Neural-network predictions for possibly hypothetical materials (not first-principles results):

Calculations on Rb3PO4 (space group Pnma) with ML-r2SCAN yield a mh* along c of 14.1 m0.
Calculations on BaZn₄Pd₆ (space group P-6m2) with ML-r2SCAN yield a position of the lowest plasmon resonance of 9.4 eV.
Calculations on C₂H₆BaN₈S₄ (space group C2/c) with ML-r2SCAN+rVV10 shifted to the HSE06 gap yield a long-wavelength index of refraction of 1.95.
Calculations on the orthorhombic LaRh(010)/hexagonal CdS(10-10) interface with ML-r2SCAN+rVV10 with HSE06 band edges (remark: this method failed a lab check) yield a p-SBH of 2.10 eV.